Compound & Symmetry & Functional & Minimum unscreened plasma frequency [eV] \\
\hline
LaPd3Si & P4mm & ML-r²SCAN & 4.03 \\